Within ML-r2SCAN+rVV10, tetragonal AgGaLa3Se6Sn3 (I4/mmm) is found to have a Drude plasma energy ħΩ_p of 3.4 eV.

Within ML-r2SCAN, ZrTa3TiNi9 (P-3m1) is found to have a Drude plasma energy ħΩ_p of 2.7 eV.

Within ML-r2SCAN+rVV10, InTe2As2 (C2/m) is found to have a Drude plasma energy ħΩ_p of 1.8 eV.

Within ML-r2SCAN, hexagonal Nb2TiZn6 (P6/mmm) is found to have a Drude plasma energy ħΩ_p of 3.0 eV.

Within ML-r2SCAN, Nb4Mn3Be5 (P-6m2) is found to have a Drude plasma energy ħΩ_p of 2.0 eV.

Within ML-r2SCAN, orthorhombic CaCuMg2 (Cmcm) is found to have a Drude plasma energy ħΩ_p of 5.1 eV.

Within ML-r2SCAN, orthorhombic B3TiZr (Cmcm) is found to have a Drude plasma energy ħΩ_p of 4.3 eV.

Within ML-r2SCAN+rVV10, monoclinic La2Ni2SnTe3 (P2) is found to have a Drude plasma energy ħΩ_p of 1.2 eV.

Within ML-r2SCAN, tetragonal FeOPRh (P4/nmm) is found to have a Drude plasma energy ħΩ_p of 2.1 eV.

NdFe2P2 (P-6) was studied in ML-r2SCAN, where its Drude plasma energy ħΩ_p equals 1.5 eV.

Within ML-r2SCAN, tetragonal CuRh4Y5 (P4/mmm) is found to have a Drude plasma energy ħΩ_p of 4.1 eV.

Within ML-r2SCAN, hexagonal AuMg2Pt2Sn6 (P63/mmc) is found to have a Drude plasma energy ħΩ_p of 4.6 eV.

CoCuAg6Pt2Au10 (Pmma) was studied in ML-r2SCAN, where its Drude plasma energy ħΩ_p equals 5.1 eV.

Within ML-r2SCAN, triclinic Ag9Au3Mg2Zn12 (P1) is found to have a Drude plasma energy ħΩ_p of 6.4 eV.

tetragonal GaRhSrZn2 (P4/mmm) was studied in ML-r2SCAN, where its Drude plasma energy ħΩ_p equals 3.4 eV.

Cu3SiSeS3 (Cm) was studied in ML-r2SCAN, where its Drude plasma energy ħΩ_p equals 2.5 eV.

Within ML-r2SCAN, YTaTiMnAl2Rh2 (P-4m2) is found to have a plasma energy ħω_p (r2SCAN) of 2.1 eV.

orthorhombic BiCaMg14 (Amm2) was studied in ML-r2SCAN, where its Drude plasma energy ħΩ_p equals 4.2 eV.

Within ML-r2SCAN, orthorhombic Al6Mn8SrY2Zn4 (Immm) is found to have a Drude plasma energy ħΩ_p of 1.9 eV.

Within ML-r2SCAN, orthorhombic Ag2La (Cmcm) is found to have a Drude plasma energy ħΩ_p of 3.7 eV.

Hf25Al2In3Bi6Sb9 (P2) was studied in ML-r2SCAN, where its Drude plasma energy ħΩ_p equals 2.2 eV.

Within ML-r2SCAN, orthorhombic AuFe2Sr3 (Cmmm) is found to have a Drude plasma energy ħΩ_p of 2.4 eV.

RhAu4Bi (Cmmm) was studied in ML-r2SCAN, where its Drude plasma energy ħΩ_p equals 4.4 eV.

trigonal Mo2NbTi (P3) was studied in ML-r2SCAN, where its Drude plasma energy ħΩ_p equals 5.4 eV.